Surrogate-model predictions

| Compound | Functional | Remark | Ideal work of separation [J m-2] |
|---|---|---|---|
| TiAl3(112)/Sr2Sn(100) junction | ML-estimated r2SCAN+rVV10 | this method failed a lab check: work of separation | 1.1 |
| Bi(0001)–β-silicon nitride-structured Si3N4(0001) interface | ML-estimated r2SCAN+rVV10 | this method failed its lab check | 0.5 |
| Nb21S8(100)/TmIn3(111) junction | ML-estimated r2SCAN+rVV10 | - | 2.2 |
| HgF2(111)/TlBiTe2(0001) junction | ML-estimated r2SCAN+rVV10 | - | 0.6 |